Machine-learning estimates, not calculations

R-3m PdCoO2(01-12) on R-3 MgPSe3(0001) / surrogate r2SCAN+rVV10 (remark: this method failed a lab check: work of separation) / W_sep 0.59 J/m²
P63/mmc Ta3AlC2 (0001)/I41/a CaMoO4 (101) stack / surrogate r2SCAN+rVV10 (remark: this method failed a lab check: work of separation) / W_sep 1.39 J/m²